Approximate values from a learned model (not first-principles results).

With ML-r2SCAN meta-GGA, we obtain for La6ZrCuGe10 (P4/mmm, #123) a plasma frequency ωp of 3.11 eV. With ML-r2SCAN meta-GGA, we obtain for Hf2Ag (I4/mmm) a plasma frequency ωp of 3.75 eV. With ML-r2SCAN meta-GGA, we obtain for Y5As3 (P6_3/mcm, #193) a plasma frequency ωp of 2.35 eV. With ML-r2SCAN meta-GGA, we obtain for Sc9Al2ZnPd4Pt8 (R-3m, #166) a plasma frequency ωp of 3.36 eV. With ML-r2SCAN meta-GGA, we obtain for Mg4AuCd3 (R-3m, #166) a plasma frequency ωp of 7.76 eV. Calculations on FePd2Zn4 (I4/mmm) with ML-r2SCAN meta-GGA yield a plasma frequency ωp of 3.72 eV. Calculations on MgZr4C2Bi (P-6m2, #187) with ML-r2SCAN meta-GGA yield a plasma frequency ωp of 3.66 eV. With ML-r2SCAN meta-GGA, we obtain for LaNiPtSb2 (P4/nmm, #129) a plasma frequency ωp of 3.66 eV. Calculations on SrNi4Sn2 (P4_2/mnm, #136) with ML-r2SCAN meta-GGA yield a plasma frequency ωp of 3.34 eV. With ML-r2SCAN meta-GGA, we obtain for Fe2RuIr6 (P-1, #2) a plasma frequency ωp of 3.08 eV. Calculations on ScPdFeZn (F-43m) with ML-r2SCAN meta-GGA yield a plasma frequency ωp of 3.32 eV. Calculations on Co16Ni8Au3 (P-3m1, #164) with ML-r2SCAN meta-GGA yield a plasma frequency ωp of 5.58 eV.